Machine-learning estimates, not calculations

compound & space group & case & method & result \\
\hline
polar orthorhombic HfO2 & - & vacancy of Hf next to interstitial O & estimated HSE06 & binding energy (positive if they attract) (v_Hf(-4) + O_i(0) → v_Hf–O_i(-4)) 1.3 eV \\
C & Fd-3m & Al on C's site next to interstitial Fe & estimated HSE06 & energy lowering upon pairing, Al_C(-1) + Fe_i(+1) → Al_C–Fe_i(0) 1.72 eV \\
wurtzite GaN & P63mc & single As atom replacing Ga directly beside substitutional Mn on the Ga site & ML-estimated HSE06 & binding energy of the pair in charge state +1 1.14 eV \\
α-Al2O3 & R-3c & Cl at an interstitial site and Hf at a site normally held by Al on neighbouring sites & surrogate HSE06 & energy gain upon Hf_Al(+1) + Cl_i(+1) → Hf_Al–Cl_i(+2) 0.04 eV \\
2H-MoS2 & P63/mmc & single Mn atom replacing Mo as a nearest neighbour of N on the S sublattice & ML-predicted HSE06 & binding energy for E_F pinned at the valence band's top 0.31 eV \\
zinc-blende GaAs & - & nearest-neighbor pair of a Li atom at an interstitial site and Sr at a Ga site & ML-predicted HSE06 & binding energy at E_F = the valence band's top 0.36 eV \\
wurtzite AlN & P63mc & complex of a single C atom replacing N and substitutional P on the Al site at nearest-neighbour separation & ML-predicted HSE06 & binding energy (positive if they attract) (C_N(-1) + P_Al(+2) → C_N–P_Al(+1)) 2.39 eV \\
zincite (ZnO) & - & Li on Zn's site next to Sc on Zn's site & ML-predicted HSE06 & binding energy of the pair in charge state 0 0.59 eV \\
CuAu-I ordered InGaAs2 & P-4m2 & Sr-on-Ga substitution adjacent to a single Mo atom replacing In, an ordered alloy & ML-estimated HSE06 & complex binding energy, Mo_In(+1) + Sr_Ga(-1) → Mo_In–Sr_Ga(0) 0.37 eV \\
α-quartz SiO2 & - & Se_O-Li_i complex & ML-predicted HSE06 & binding energy (positive if they attract) (between neutral defects) 0.48 eV \\
InGaZnO4 & P2/m & nearest-neighbour pair of the Ga monovacancy and Ge substituting for In, an ordered alloy & estimated HSE06 & binding energy (positive if they attract) (Ge_In(+1) + v_Ga(0) + 2 h⁺ → Ge_In–v_Ga(+3)) 0.47 eV \\
Si-I & - & Se atom occupying a Si site beside Ga on the Si site & ML-estimated HSE06 & stabilization energy of the pair in Ga_Si(-1) + Se_Si(+2) → Ga_Si–Se_Si(+1) 1.41 eV \\
β-Si3N4 & P63/m & Ta replacing a Si atom paired with a vacancy on the Si site & surrogate HSE06 & stabilization energy of the pair in Ta_Si(+1) + v_Si(-1) → Ta_Si–v_Si(0) 1.96 eV \\
4H-SiC & - & O atom at an interstitial site beside Ta replacing a Si atom & surrogate HSE06 & binding energy of the pair in charge state -1 1.92 eV \\
orthorhombic Si2N2O & - & one N atom in place of a host O atom immediately neighbouring a single Zn atom replacing Si & surrogate HSE06 & binding energy for all-neutral constituents 1.53 eV \\
zinc-blende GaP & - & Nb on the Ga sublattice and a single Si atom replacing Ga on neighbouring sites & surrogate HSE06 & binding energy (positive if they attract) (between neutral defects) 0.57 eV \\